ML-r2SCAN+rVV10 predicts that a cubic HfRu(100)/cubic SiC2N4(100) stack (remark: this method failed a lab check) has a work of separation of 2.46 J/m².